These calculated values have been blurred a little, so none is exact

HfO2 (Pca21), nearest-neighbor pair of the O vacancy and a Ti atom occupying a Hf site / approximate HSE06 / binding energy when E_F lies at mid-gap: 0.63 eV
wurtzite GaN, Sc_Ga-Sc_Ga pair / approximate HSE06 / binding energy (positive if they attract) (Sc_Ga(0) + Sc_Ga(0) → Sc_Ga–Sc_Ga(0)): -0.38 eV
alpha-quartz GeO2 (P3121), first-neighbour pair formed by Si occupying one Ge site and the Al-on-Ge substitution / approximate HSE06 / neutral-state association energy: 0.14 eV
rutile (TiO2), F on O's site next to F on O's site / approximate HSE06 (remark: sensitive to the host's soft mode) / charge-conserving binding energy for F_O(+1) + F_O(+1) → F_O–F_O(+2): -0.03 eV